# Properties predicted by machine learning for materials that may not exist

With ML-DFT (r2SCAN), we obtain for NbWTe4 (No. 31) a stiffness coefficient c<sub>66</sub> of 38.2 GPa.